Machine-learning estimates, not calculations

Formula; Space group; Case; Method; Result
BN; F-43m; I migration by the interstitial mechanism, zinc-blende, charge +1; ML-r2SCAN; activation energy for migration 3.08 eV
bcc W; -; Re_W–V_W complex; ML-r2SCAN; migration barrier 2.04 eV
Cu; -; H_Cu bound to a nearest-neighbour Cu vacancy, fcc; ML-predicted r2SCAN; migration energy 0.62 eV
GaSb; -; interstitial Ru atom, q = 0, zinc-blende; surrogate HSE06; kinetic barrier to long-range diffusion 0.84 eV
HfO2; P21/c; Te_O-V_O pair, q = +2, monoclinic; estimated HSE06; kinetic barrier to long-range diffusion 2.98 eV
Si3N4; P63/m; Hf_i in the 0 charge state, β-phase; ML-predicted r2SCAN; migration barrier 1.01 eV
CdTe; F-43m; Zr in interstitial configuration [0], zinc-blende; ML-r2SCAN; hopping barrier for long-range diffusion 1.09 eV
ZrO2; P42/nmc; vacancy-mediated Be diffusion, tetragonal, on Zr's site, paired with a vacancy of Zr, charge -6; ML-HSE06; rate-limiting migration barrier 2.23 eV
diamond; -; Zn interstitial, q = 0; ML-predicted r2SCAN; long-range migration barrier 2.31 eV
Al2O3; C2/m; Te(O) diffusing via V(O), q = 0, θ-phase; ML-estimated r2SCAN; kinetic barrier to long-range diffusion 4.09 eV
ZnS; -; interstitial Si in charge state +2, zinc-blende; ML-estimated r2SCAN; migration energy 0.88 eV
ZnTe; -; Se(i) in the 0 charge state, zinc-blende; ML-predicted HSE06; activation energy for migration 0.72 eV